MgS0.875Te0.125/In0.3125Al0.6875As0.125P0.875 on GaAs(001) was studied in ML-HSE06 with spin–orbit coupling (remark: this method failed a lab check), where its valence band offset (MgS<sub>0.875</sub>Te<sub>0.125</sub> relative to In<sub>0.3125</sub>Al<sub>0.6875</sub>As<sub>0.125</sub>P<sub>0.875</sub>) equals -0.91 eV. Within ML-HSE06 with spin–orbit coupling, AlN/In<sub>0.125</sub>Al<sub>0.25</sub>Ga<sub>0.625</sub>N, pseudomorphic on GaN(0001) (remark: this method failed a lab check) is found to have a valence band offset (AlN relative to In<sub>0.125</sub>Al<sub>0.25</sub>Ga<sub>0.625</sub>N) of -0.51 eV.